Output of a DFT surrogate for possibly hypothetical materials (not calculations):

1. I4₁md TaAs(001) grown on Fm3̄m TiN(100), lattice match 2: ML-r²SCAN+rVV10 interfacial contact potential 1.6 eV
2. Ga₄Pt₃RhLa₂ (#115): ML-r²SCAN (remark: probably metallic, and in good metals electrons carry most of the heat) glass limit of κ_lat 0.58 W/m-K
3. Rb2SbI3F2 (P-1): ML-r²SCAN+rVV10 estimated bandgap volume deformation potential αV 1.2 eV
4. Pb₇Hf₃O₂₀ (#65), at a temperature of 300 K: ML-r²SCAN volumetric specific heat at constant volume 2.4 MJ/(m³ K)
5. Ga₃Ag₉Sr (#12): ML-r²SCAN E_coh per atom 2.9 eV/atom
6. Mn4Al9Sb4P (I4/mmm): ML-r²SCAN C13 32 GPa
7. ScHf₉Se₃N₁₁ (#194): ML-HSE06 estimated smallest direct gap including spin–orbit coupling (SOC) 1.7 eV
8. Sc₂SrS₄ (#62): ML-r²SCAN vibrational free energy at 50 K 39 meV/atom